# Values estimated by a neural network for real and hypothetical materials (not calculations)

YTa3Sb2O12 (P2/c) by ML-r²SCAN -> κ_L,min 1.08 W/m·K
tetragonal Sn2GaLa3Ca6 (P4/mmm) by ML-r²SCAN (remark: probably metallic, and in good metals electrons carry most of the heat) -> κ_L,min 0.481 W/m·K
rhombohedral Rh25Bi18Ga6Ca12Sr2 (R3) by ML-r²SCAN (remark: probably metallic, and in good metals electrons carry most of the heat) -> κ_L,min 0.554 W/m·K
tetragonal MoCaC (P4/nmm) by ML-r²SCAN (remark: probably metallic, and in good metals electrons carry most of the heat) -> κ_L,min 0.91 W/m·K
hexagonal Al3OsZr2 (P63/mmc) by ML-r²SCAN (remark: probably metallic, and in good metals electrons carry most of the heat) -> κ_L,min 1.14 W/m·K
monoclinic InLi3S3 (C2/m) by ML-r²SCAN+rVV10 -> κ_L,min 0.723 W/m·K
hexagonal YNb4C3 (P63/mmc) by ML-r²SCAN (remark: probably metallic, and in good metals electrons carry most of the heat) -> κ_L,min 1.40 W/m·K
tetragonal Rh6RuY (P4/mmm) by ML-r²SCAN (remark: probably metallic, and in good metals electrons carry most of the heat) -> κ_L,min 1.13 W/m·K
Ca5TeSe4 (I4/m) by ML-r²SCAN+rVV10 -> κ_L,min 0.671 W/m·K
orthorhombic Al7Rh5Sc (Imm2) by ML-r²SCAN (remark: probably metallic, and in good metals electrons carry most of the heat) -> κ_L,min 1.24 W/m·K
Y4In2Ge2Bi11Se (I4/mmm) by ML-r²SCAN+rVV10 (remark: probably metallic, and in good metals electrons carry most of the heat) -> κ_L,min 0.355 W/m·K
orthorhombic Zn2PtLa (Cmcm) by ML-r²SCAN (remark: probably metallic, and in good metals electrons carry most of the heat) -> κ_L,min 0.511 W/m·K